# Learned estimates of DFT results for materials that may not exist (not calculations)

## tetragonal Cu₄Al₂P (I4̄2m, tetragonal)
ML-r2SCAN+rVV10 results
second-order elastic constant C11: 188 GPa

## Sr2MgAs2 (Cmc21)
ML-r2SCAN+rVV10 and r2SCAN results
vibrational frequency with the highest IR intensity: 211 cm^-1